- trigonal YbMn4AlO12 in P3m1, trigonal: ML-r2SCAN+U μ_0M 0.60 T
- Ni8PtGe2 in Immm: ML-r²SCAN μ_0M 0.06 T